Within ML-r2SCAN+rVV10 with HSE06 band edges, an oxygen substitutional on tellurium (O_Te) in YAl2Te3 [C2/m] (at the allowed chemical potentials that minimize its formation energy) (remark: further charges may be stable) is found to have a formation energy ΔEf with the Fermi level at the center of the bandgap of 2.0 eV. an a-Ga0.5Y0.5O1.09N0.27 gate dielectric on Si was studied in ML-r2SCAN with hybrid band edges (remark: a learned potential made the glass; this method failed a lab check), where its electron injection barrier equals 0.8 eV. amorphous Si45La38Al17 oxide was studied in ML-r²SCAN (remark: a learned potential made the glass), where its energy of formation per atom equals -3.3 eV atom⁻¹. Within ML-r2SCAN+rVV10 with HSE06 band edges, antisite silicon on the arsenic sublattice (Si_As) in GaSi2As [Pmn2_1] (remark: further charges may be stable) is found to have a (-/0) thermodynamic transition level above the valence band edge of 0.0 eV.